Surrogate-model predictions

FePt(001)/Ru(0001) interface
functional: surrogate r²SCAN+rVV10
ideal work of separation: 5.1 J/m^2

Pt₃Si(111̄)/TiAl₃(112) interface
functional: surrogate r²SCAN+rVV10
ideal work of separation: 4.1 J/m^2

MnAl(201)/SrSn(111) interface
functional: surrogate r²SCAN+rVV10
ideal work of separation: 1.5 J/m^2

P4/nmm PaAs2(001) on P63/mmc Ti3AlC2(0001)
functional: surrogate r²SCAN+rVV10
ideal work of separation: 3.1 J/m^2

Re(101̄0)/ZrB₁₂(100) interface
functional: surrogate r²SCAN+rVV10
ideal work of separation: 4.9 J/m^2

YSe(100)/ZnF₂(110) interface
functional: surrogate r²SCAN+rVV10
remark: this method failed a lab check: work of separation
ideal work of separation: 1.1 J/m^2

Cu₆Sn₅(001)/KHgF₃(110) interface
functional: surrogate r²SCAN+rVV10
remark: this method failed a lab check: work of separation
ideal work of separation: 1.5 J/m^2

R-3m HgIn(10-14) on Pmn21 Cu2CdSiS4(010)
functional: surrogate r²SCAN+rVV10
remark: this method failed a lab check: work of separation
ideal work of separation: 0.6 J/m^2

I4/mmm Gd2BiO2(103) on I4/mmm Mn2Au(001)
functional: surrogate r²SCAN+rVV10
ideal work of separation: 2.2 J/m^2

hexagonal La(0001)/ScGe(111) interface
functional: surrogate r²SCAN+rVV10
ideal work of separation: 2 J/m^2

ScPt₃(110)/Si₃Ge(112) [diamond structure (110)] interface
functional: surrogate r²SCAN+rVV10
remark: this method failed a lab check: work of separation
ideal work of separation: 4.3 J/m^2

body-centered cubic W(111)/Ag₂BaS₂(0001) interface
functional: surrogate r²SCAN+rVV10
remark: this method failed a lab check: work of separation
ideal work of separation: 2.8 J/m^2

Nd₂O₂Se(0001)/LaYO₃(110) interface
functional: surrogate r²SCAN+rVV10
ideal work of separation: 1.2 J/m^2

YH₂(110)/NiSb(101̄1) interface
functional: surrogate r²SCAN+rVV10
ideal work of separation: 2.3 J/m^2

R-3m HgIn(10-14) on I41/amd HfSiO4(110)
functional: surrogate r²SCAN+rVV10
remark: this method failed a lab check: work of separation
ideal work of separation: 0.4 J/m^2

TaGe₂(101̄1)/LuMg(100) interface
functional: surrogate r²SCAN+rVV10
ideal work of separation: 3.5 J/m^2

Pm-3m TlBr(110) on Pnma Sb2Se3(101)
functional: surrogate r²SCAN+rVV10
ideal work of separation: 0.3 J/m^2

Ir₂P(111)/AuZn(111) interface
functional: surrogate r²SCAN+rVV10
ideal work of separation: 2.7 J/m^2

Pnma FeB(110) on Pm-3m CoAl(100)
functional: surrogate r²SCAN+rVV10
ideal work of separation: 4.8 J/m^2

P63/mmc AlTi4N3(0001) on Fd-3m Pd13Te3(111)
functional: surrogate r²SCAN+rVV10
ideal work of separation: 4.4 J/m^2

Rb₂PtCl₆(111)/rhombohedral InSe(0001) interface
functional: surrogate r²SCAN+rVV10
ideal work of separation: 0.2 J/m^2

PdHg(101)/PbBr₂(100) interface
functional: surrogate r²SCAN+rVV10
remark: this method failed a lab check: work of separation
ideal work of separation: 0.4 J/m^2

Ti₃O(101̄0)/GeF₂(101) interface
functional: surrogate r²SCAN+rVV10
remark: this method failed a lab check: work of separation
ideal work of separation: 2.8 J/m^2

Zr₃Te(110)/Mg(0001) interface
functional: surrogate r²SCAN+rVV10
ideal work of separation: 2.3 J/m^2

C2/m TaAs2(20-1) on P42/mnm IrO2(110)
functional: surrogate r²SCAN+rVV10
ideal work of separation: 2 J/m^2

cubic ZrO₂(110)/SnSe(111) (Cmcm) interface
functional: surrogate r²SCAN+rVV10
ideal work of separation: 0.8 J/m^2

P6/mmm HfB2(0001) on P63mc ZnS(0001)A
functional: surrogate r²SCAN+rVV10
remark: this method failed a lab check: work of separation
ideal work of separation: 2.2 J/m^2

P42/nmc Nb4O5(101) on Pnma PtSi(011)
functional: surrogate r²SCAN+rVV10
ideal work of separation: 2.1 J/m^2

Fe₃Si(100)/ZrH₂(101) interface
functional: surrogate r²SCAN+rVV10
ideal work of separation: 3 J/m^2

MgCu₂(100)/Cr(100) interface
functional: surrogate r²SCAN+rVV10
ideal work of separation: 3.2 J/m^2

K(110)/Ag₂BaS₂(0001) interface
functional: surrogate r²SCAN+rVV10
remark: this method failed a lab check: work of separation
ideal work of separation: 0.5 J/m^2

PtCoO₂(011̄2)/BaF₂(110) interface
functional: surrogate r²SCAN+rVV10
remark: this method failed a lab check: work of separation
ideal work of separation: 0.8 J/m^2